Values estimated by a neural network for known or invented materials (not calculations).

| compound | space group | method | estimated band gap [eV] |
|---|---|---|---|
| Mg3Ti8Fe3O16 | Cmm2 | ML-HSE06 | 1.14 |